Estimates from a network trained on simulations for known or invented materials:

Formula; Symmetry; System; Functional; Remark; Result
β-In0.25Ga1.75O3/β-Al0.75Ga1.25O3 on β-Al0.75Ga1.25O3(010); -; -; an ML model of a dielectric-dependent hybrid with spin–orbit coupling; this method failed a lab check; VBO (first layer relative to the second layer) 0.0 eV
amorphous Sc48Si38La14 oxynitride with 21% N; -; -; ML-DFT (r2SCAN); a learned potential made the glass; ΔE_form -3.0 eV/atom
HgF₂; Fm3̄m; (111) facet; ML-DFT (r2SCAN); -; specific surface energy 0.3 J m-2
V₆Sr₈O₁₉; C2; -; ML-r²SCAN+U; -; ΔHf -2.9 eV/atom
melt-quenched amorphous GeSbSeS (atomic ratio Ge:Sb:Se:S = 6:12:39:43); -; -; ML-r²SCAN+rVV10; a learned potential made the glass; Young's modulus (Y) 14 GPa
BaMg4O5; Aem2; -; ML-hybrid DFT (HSE06); -; predicted bandgap energy 4.2 eV
Hf2CI3; Pbcn; -; ML-r²SCAN+D4; -; modulus of rigidity 20 GPa
InMnNaF₆; C2/c; -; ML-r²SCAN+U; -; hole effective mass mp* 16 mₑ